Machine-learning estimates, not calculations

| Formula | Functional | Remark | Work of separation W_sep [J m-2] |
|---|---|---|---|
| Cr₂AlC (101̄0) (P6₃/mmc)/BaTiO₃ (110) (P4mm) | ML-predicted r2SCAN+rVV10 | this method failed a lab check: work of separation | 1.2 |
| Si₃N₄ (101̄0) (P6₃/m)/BaAgP (0001) (P6₃/mmc) | ML-predicted r2SCAN+rVV10 | - | 1.4 |
| AgBr (100) (Fm3̄m)/ThO₂ (111) (Fm3̄m) | ML-predicted r2SCAN+rVV10 | - | 0.5 |
| P6/mmm YSi2(10-10) on R-3m NaHoS2(0001) | ML-predicted r2SCAN+rVV10 | this method failed a lab check: work of separation | 0.3 |
| P6/mmm HfB2(10-11) on P63mc PbI2(0001) [4H polytype] | ML-predicted r2SCAN+rVV10 | this method failed a lab check: work of separation | 0.5 |
| P63mc CdSe(10-10) on I4/mmm Sr4P2O(101) | ML-predicted r2SCAN+rVV10 | - | 0.9 |
| Cu₂ZnGeTe₄ (001) (I4̄)/LaOCl (001) (P4/nmm) | ML-predicted r2SCAN+rVV10 | - | 0.4 |
| P-3m1 Sb2Te(0001) on R-3 ZnGeO3(0001) | ML-predicted r2SCAN+rVV10 | this method failed a lab check: work of separation | 0.4 |
| V (110) (Im3̄m)/Pd₁₆S₇ (110) (I4̄3m) | ML-predicted r2SCAN+rVV10 | - | 4.6 |
| I41md TaAs(103) on Fm-3m CrN(100) | ML-predicted r2SCAN+rVV10 | this method failed a lab check: work of separation | 1.2 |
| BaMoO₃ (100) (Pm3̄m)/LiGa (100) (Fd3̄m) | ML-predicted r2SCAN+rVV10 | - | 1.7 |
| Pd₃S (110) (Cmcm)/La (111) (Fm3̄m) | ML-predicted r2SCAN+rVV10 | - | 4 |
| P63/mmc NiAs(10-10) on I4/mmm Ba2HfS4(001) | ML-predicted r2SCAN+rVV10 | this method failed a lab check: work of separation | 0.6 |
| CuAu₃ (111) (Pm3̄m)/Co₂MnSn (100) (Fm3̄m) | ML-predicted r2SCAN+rVV10 | - | 3.2 |
| Ta₅B₆ (010) (Cmmm)/Ni₃C (101̄4) (R3̄c) | ML-predicted r2SCAN+rVV10 | - | 5.7 |
| TiB₂ (101̄2) (P6/mmm)/LaSe (100) (Fm3̄m) | ML-predicted r2SCAN+rVV10 | - | 2.2 |
| NdMg₂ (111) (Fd3̄m)/Ti₆O (0001) (P3̄1c) | ML-predicted r2SCAN+rVV10 | - | 2.8 |
| LaCu₂ (101̄1) (P6/mmm)/MnPt (110) (P4/mmm) | ML-predicted r2SCAN+rVV10 | - | 2.9 |
| Y-ended aluminium diboride-type YB₂ (0001)/Sr (111) interface | ML-predicted r2SCAN+rVV10 | this method has passed no lab check, and failed one on pairs that react | 1.1 |
| LaPt₂ (111) (Fd3̄m)/SrAg₅ (0001) (P6/mmm) | ML-predicted r2SCAN+rVV10 | - | 2.6 |
| Ca-ended orthorhombic perovskite-type CaTiO₃ (010)/Al (001) interface | ML-predicted r2SCAN+rVV10 | this method failed a lab check: a work of adhesion's change between two substrates | 1.1 |
| Cr₅B₃ (112) (I4/mcm)/BiVO₄ (111̄) (C2/c) | ML-predicted r2SCAN+rVV10 | this method failed a lab check: work of separation | 2.2 |
| R-3m CdCl2(0001) on Fm-3m PbTe(111) | ML-predicted r2SCAN+rVV10 | - | 0.1 |
| LaMg₃ (110) (Fm3̄m)/NiMnSb (111) (F4̄3m) | ML-predicted r2SCAN+rVV10 | - | 2.2 |
| Ag (111) (Fm3̄m)/V₃Ge (100) (Pm3̄n) | ML-predicted r2SCAN+rVV10 | - | 2.4 |
| P-3m1 SiTe2(0001) on C2/m TaAs2(20-1) | ML-predicted r2SCAN+rVV10 | - | 0.8 |
| ScTaO₄ (111̄) (P2/c)/LuTaO₄ (111̄) (P2/c) | ML-predicted r2SCAN+rVV10 | - | 2.3 |
| I41/amd WB(001) on Fm-3m SrSe(100) | ML-predicted r2SCAN+rVV10 | this method failed a lab check: work of separation | 1 |
| Sc₅Ge₃ (0001) (P6₃/mcm)/BaMg₂P₂ (0001) (P3̄m1) | ML-predicted r2SCAN+rVV10 | this method failed a lab check: work of separation | 1.9 |
| Fm-3m Rh2P(110) on Fm-3m TaN(100) | ML-predicted r2SCAN+rVV10 | - | 2.9 |
| LuNiSb (110) (F4̄3m)/WSe₂ (0001) (P6₃/mmc) | ML-predicted r2SCAN+rVV10 | - | 0.6 |
| Sc₃InN (110) (Pm3̄m)/RbYS₂ (101̄4) (R3̄m) | ML-predicted r2SCAN+rVV10 | this method failed a lab check: work of separation | 1 |